Machine-learning estimates, not calculations

| Compound | Space group | Case | Method | Remark | Result |
|---|---|---|---|---|---|
| diamond cubic Si | - | Mg in place of one Si atom beside substitutional Al on the Si sublattice | ML-estimated HSE06 | - | binding energy with pair and constituents neutral 1.33 eV |
| quartz (SiO2) | P3221 | complex of arsenic in place of one silicon atom and scandium substituting for silicon | ML-HSE06 | shallow levels aren't counted | transition level for +1/0 relative to the VBM 0.56 eV |
| monoclinic HfO2 | P21/c | single Si atom replacing Hf and Sc at a site normally held by Hf on neighbouring sites | estimated HSE06 | - | binding energy associated with Sc_Hf(+1) + Si_Hf(+1) → Sc_Hf–Si_Hf(+2) 0.48 eV |
| wurtzite BeO | - | La_Be-Li_Be pair | ML-estimated HSE06 | shallow levels aren't counted | transition level above valence band (+1/0) 1.07 eV |
| h-BN | P63/mmc | substitutional W on the B site as a nearest neighbour of the Zr_B substitutional defect | ML-predicted HSE06 | - | binding energy for E_F pinned at the conduction band's bottom 1.06 eV |
| Y3Al5O12 | Ia-3d | interstitially diffusing I with charge +3, garnet | ML-estimated r2SCAN | - | diffusion barrier 1.56 eV |
| 4H-SiC | - | O interstitial and a single Ga atom replacing C on neighbouring sites | surrogate HSE06 | shallow levels aren't counted | 0/-1 level, VBM-referenced 1.84 eV |
| hexagonal La2O3 | - | N_O-K_i complex | ML-HSE06 | shallow levels aren't counted | transition level above valence band (0/-2) 5.23 eV |
| rutile TiO2 | - | Ca-on-Ti substitution with the Te_O substitutional defect as its nearest neighbour | surrogate HSE06 | - | binding energy (positive if they attract) (Ca_Ti(-2) + Te_O(+2) → Ca_Ti–Te_O(0)) 0.56 eV |
| sinoite (Si2N2O) | - | 1NN complex of Cl occupying one N site with Ta at a site normally held by Si | ML-HSE06 | shallow levels aren't counted | +3/+1 level relative to the VBM 2.49 eV |
| monoclinic ZrO2 | - | +1 state of As_O + V_O complex | ML-predicted r2SCAN | - | hopping barrier for long-range diffusion 2.54 eV |
| corundum (Al2O3) | - | complex of the Fe interstitial and substitutional Li on the Al site at nearest-neighbour separation | ML-predicted HSE06 | shallow levels aren't counted | ε(0/-1) measured down from the conduction band edge 3.85 eV |
| beta-Si3N4 | P63/m | zirconium in place of one silicon atom beside a Nb_Si substitution | surrogate HSE06 | - | binding energy, neutral complex from neutral partners 0.41 eV |
| zincite (ZnO) | - | interstitial carbon beside silicon on the zinc site | ML-HSE06 | shallow levels aren't counted | +4/+3 level relative to the VBM 0.27 eV |
| ZrSiO4 | - | As interstitial in the -1 charge state, zircon-type | estimated HSE06 | - | energy barrier for diffusion (excluding formation) 0.67 eV |
| cubic BAs | F-43m | substitutional cadmium on the boron sublattice paired with an extra, interstitial sodium atom | estimated HSE06 | shallow levels aren't counted | +1/0 ionization level above the VBM 0.04 eV |